## monoclinic Co3Ru5 (C2/c)
ML-r²SCAN results
G: 135 GPa